Values estimated by a neural network for possibly hypothetical materials (not calculations)

According to ML-r2SCAN, the Ca3Ti/a-ZrO2 interface (remark: a learned potential made the glass) has a unrelaxed work of separation of 3.68 J/m².